Estimates for ideal, clean interfaces

## CuZn(110) on Pd2Si(11−21) (Fe2P structure)
ML-estimated r²SCAN+rVV10 results
remark: this method has passed no lab check, and failed one on pairs that react
reversible work per unit area to separate the interface into two free surfaces: 2.69 J m⁻²

## KBr(110)/Ag2GeS3(100) stack
ML-estimated r²SCAN+rVV10 results
work per unit area to separate the interface into two free surfaces: 0.27 J m⁻²

## CuAu(001)/RuB2(110) stack
ML-estimated r²SCAN+rVV10 results
work per unit area to separate the interface into two free surfaces: 3.54 J m⁻²

## hexagonal NbN(10-10)/Sn2S3(001) stack
ML-estimated r²SCAN+rVV10 results
remark: this method failed a lab check: work of separation
work per unit area to separate the interface into two free surfaces: 0.4 J m⁻²

## RuAs2(001)/Zr2N2S(0001) stack
ML-estimated r²SCAN+rVV10 results
work per unit area to separate the interface into two free surfaces: 1.58 J m⁻²

## P63/m Nb3Se4(10-10) on Fm-3m AgCl(100)
ML-estimated r²SCAN+rVV10 results
remark: this method failed a lab check: work of separation
work per unit area to separate the interface into two free surfaces: 1.03 J m⁻²

## Li(110)/Nb3Al2C(100) stack
ML-estimated r²SCAN+rVV10 results
work per unit area to separate the interface into two free surfaces: 2.27 J m⁻²

## Ni2B(110)/SrSiO3(10-1) stack
ML-estimated r²SCAN+rVV10 results
remark: this method failed a lab check: work of separation
work per unit area to separate the interface into two free surfaces: 0.97 J m⁻²

## P3121 IrGe4(0001) on R-3 MgPSe3(0001)
ML-estimated r²SCAN+rVV10 results
remark: this method failed a lab check: work of separation
work per unit area to separate the interface into two free surfaces: 0.55 J m⁻²

## SnS(100)/InGaO3(0001) stack
ML-estimated r²SCAN+rVV10 results
work per unit area to separate the interface into two free surfaces: 0.39 J m⁻²

## Ni(100)/CsO(011) stack
ML-estimated r²SCAN+rVV10 results
remark: this method failed a lab check: work of separation
work per unit area to separate the interface into two free surfaces: 0.53 J m⁻²

## NdPt2(110)/InAs(110) stack
ML-estimated r²SCAN+rVV10 results
remark: this method failed a lab check: work of separation
work per unit area to separate the interface into two free surfaces: 1.78 J m⁻²

## Ti2N(110)/Tm(10-10) stack
ML-estimated r²SCAN+rVV10 results
work per unit area to separate the interface into two free surfaces: 2.91 J m⁻²

## MgPd(111)/PaOBr3(10-1) stack
ML-estimated r²SCAN+rVV10 results
remark: this method failed a lab check: work of separation
work per unit area to separate the interface into two free surfaces: 0.53 J m⁻²

## Fe(110)/NdMg2(110) stack
ML-estimated r²SCAN+rVV10 results
work per unit area to separate the interface into two free surfaces: 2.89 J m⁻²

## Pm-3n Mo3Ge(100) on Fm-3m ScN(100)
ML-estimated r²SCAN+rVV10 results
remark: this method failed a lab check: work of separation
work per unit area to separate the interface into two free surfaces: 2.03 J m⁻²

## CuS2(100)/Mo2N(001) stack
ML-estimated r²SCAN+rVV10 results
work per unit area to separate the interface into two free surfaces: 2.73 J m⁻²

## Cu(001)–MgAl2O4(001) interface
ML-estimated r²SCAN+rVV10 results
remark: this method failed a lab check: a work of adhesion's change between two substrates
reversible work per unit area to separate the interface into two free surfaces: 0.78 J m⁻²

## YPd3(110)/Zr5Te6(11-20) stack
ML-estimated r²SCAN+rVV10 results
work per unit area to separate the interface into two free surfaces: 2.62 J m⁻²

## Pm-3m HoMg(100) on I4/mmm Gd2BiO2(101)
ML-estimated r²SCAN+rVV10 results
work per unit area to separate the interface into two free surfaces: 2.45 J m⁻²

## Cu2MgSiSe4(110)/t-ZrO2(101) stack
ML-estimated r²SCAN+rVV10 results
work per unit area to separate the interface into two free surfaces: 0.54 J m⁻²

## Zn(0001) on NbC(001) (rock salt structure)
ML-estimated r²SCAN+rVV10 results
remark: this method has passed no lab check, and failed one on pairs that react
reversible work per unit area to separate the interface into two free surfaces: 1.5 J m⁻²

## Ba2SnO4(001)/CuAlTe2(001) stack
ML-estimated r²SCAN+rVV10 results
work per unit area to separate the interface into two free surfaces: 0.46 J m⁻²

## Pr(0001)/FeF2(001) stack
ML-estimated r²SCAN+rVV10 results
remark: this method failed a lab check: work of separation
work per unit area to separate the interface into two free surfaces: 2.58 J m⁻²